Machine-learning estimates, not calculations

We ran surrogate hybrid DFT (HSE06) on vanadium migration by the interstitial mechanism in BeO [P63mc] (wurtzite, charge 0) and found that its migration barrier is 1.44 eV.
When S at a site normally held by Se as a nearest neighbour of a single Si atom replacing W in bulk 2H-WSe2 is calculated with surrogate HSE06, the energy lowering upon pairing, S_Se(0) + Si_W(-2) → S_Se–Si_W(-2) is 0.03 eV.